{"compound": "NiGeO3", "space_group": "R-3", "system": "(0001) surface, from the bulk band edges", "method": "ML-HSE06", "ionization potential (IP) [eV]": 6.4}
{"compound": "tetragonal chromium (Cr)", "space_group": "I4/mmm", "system": "single ruthenium impurity atom", "method": "ML-r2SCAN", "solution energy referenced to the solute's elemental chemical potential [eV]": 0.3}
{"compound": "enargite-type copper thiophosphate", "system": "Cu_i diffusion, ion charge: 1, path: the easiest", "method": "ML-r2SCAN on a learned potential's paths", "migration barrier [eV]": 0.2}
{"compound": "FePt8Zn2", "space_group": "C2/m", "system": "(31-1) surface", "method": "ML-RPBE", "CO adsorption energy using the revised PBE functional of Hammer, Hansen and Nørskov [eV]": -1.6}